# Properties predicted by machine learning for known or invented materials

[ML-r2SCAN meta-GGA] largely disordered AuAl on amorphous HfSiO4 with 7 O/nm² between them (remark: a learned potential made the glass; this method failed a lab check): effective work function (EWF) = 4.4 eV
[ML-r2SCAN meta-GGA] crystalline Zr₃Pb on a HfO₂ substrate (remark: a learned potential made the glass; this method failed a lab check): effective work function (EWF) = 3.6 eV